Machine-learning estimates, not calculations

Formula	Method	Remark	Work of separation [J/m²]
film of Pt(001) on MoN(101̄0) (δ-MoN type)	estimated r²SCAN+rVV10	this method has passed no lab check, and failed one on pairs that react	3.39
I4/mmm Nd2O2Te(103) on C2/c Li3TaO4(001)	estimated r²SCAN+rVV10	-	1.07
Fd-3m Ca2Nb2O7(110) on P2/c ScTaO4(110)	estimated r²SCAN+rVV10	-	1.08
Im-3m Nb(110) on P3121 BiPO4(10-10)	estimated r²SCAN+rVV10	this method failed a lab check: work of separation	2.15
δ-NbN(100) on ZnSnP₂(100)	estimated r²SCAN+rVV10	this method failed a lab check: work of separation	1.04
PtIn₂(110) on ZrGe(110)	estimated r²SCAN+rVV10	-	1.91
Ag(100) on La₂BiO₂(101)	estimated r²SCAN+rVV10	-	1.24
Bi(0001) on Nb₂C(100)	estimated r²SCAN+rVV10	-	2.09
Pnma Ir2Si(010) on Pm-3m Ba3SnO(100)	estimated r²SCAN+rVV10	-	2.07
Pm-3m HoMg(100) on P-6m2 MoC(10-10)	estimated r²SCAN+rVV10	-	3.92
FeRh(100) on Tl₂PtCl₆(100)	estimated r²SCAN+rVV10	this method failed a lab check: work of separation	2.06
RbNdSe₂(101̄4) on CaF₂(110)	estimated r²SCAN+rVV10	-	0.54
NdPt₂(100) on HfW₂(100)	estimated r²SCAN+rVV10	-	5.18
film of CuZn(110) on SiO₂(100) (rutile structure)	estimated r²SCAN+rVV10	this method failed a lab check: a work of adhesion's change between two substrates	0.28
AlInP₂(100) [zincblende (110)] on ZrMo₂O₈(001)	estimated r²SCAN+rVV10	-	0.76
Imma MgB7(010) on Pnma LaScO3(001)	estimated r²SCAN+rVV10	-	2.18
Pb(100) on Sb₂AsS₂(201̄)	estimated r²SCAN+rVV10	this method failed a lab check: work of separation	0.5
NbP(101) on Sc₃InN(111)	estimated r²SCAN+rVV10	-	3.41
bcc W(110) on RbLuSe₂(101̄4)	estimated r²SCAN+rVV10	this method failed a lab check: work of separation	1.07
CuAl₂(211) on BaNb₇O₉(001)	estimated r²SCAN+rVV10	-	1.29
AcH₂(111) on SrMg₂Sb₂(0001)	estimated r²SCAN+rVV10	this method failed a lab check: work of separation	0.89
Fm-3m Th(110) on R-3m Sr2NI(10-14)	estimated r²SCAN+rVV10	this method failed a lab check: work of separation	1.11
P4/mmm CuAu(101) on Fm-3m CaS(100)	estimated r²SCAN+rVV10	this method failed a lab check: work of separation	0.89
Cu₃Sn(001) on SrZnF₄(101)	estimated r²SCAN+rVV10	this method failed a lab check: work of separation	0.71